rhombohedral Ca3NiPd6Pt2 (space group R-3m, #166) was studied in ML-r2SCAN, where its magnetic moment equals 0.001 Bohr magnetons per atom. monoclinic K2PaNpTe4 (space group P2/m, #10) was studied in ML-r²SCAN+rVV10, where its magnetic moment equals 0.710 Bohr magnetons per atom. Within ML-HSEsol, triclinic TlCu15InB8Al7Te32 (space group P1, #1) is found to have a magnetic moment of 0.000 Bohr magnetons per atom. Within ML-r2SCAN, monoclinic SrPd5C3 (space group P21/c, #14) is found to have a magnetic moment of 0.000 Bohr magnetons per atom. CaPtZn5 (space group P4/mmm) was studied in ML-r2SCAN, where its magnetic moment equals 0.000 Bohr magnetons per atom. rhombohedral FeIn2Ga2O6(PO4) (space group R-3, #148) was studied in ML-r2SCAN, where its magnetic moment equals 0.000 Bohr magnetons per atom. Within ML-r2SCAN, Hf4TaTiGe4 (space group Fmm2) is found to have a magnetic moment of 0.000 Bohr magnetons per atom. Within ML-r2SCAN, Zr4CdZn (space group Cmmm) is found to have a magnetic moment of 0.000 Bohr magnetons per atom. Within ML-HSE06+D3, hexagonal W7MoS16 (space group P-6m2, #187) is found to have a magnetic moment of 0.000 Bohr magnetons per atom. orthorhombic MnYCrO8 (space group Pmmn, #59) was studied in ML-r²SCAN+rVV10, where its magnetic moment equals 0.000 Bohr magnetons per atom. Within ML-r2SCAN, rhombohedral CaLa3(BO3)4 (space group R32, #155) is found to have a magnetic moment of 0.055 Bohr magnetons per atom. tetragonal ThCoSi2Au (space group I4/mmm, #139) was studied in ML-r2SCAN, where its magnetic moment equals 0.001 Bohr magnetons per atom.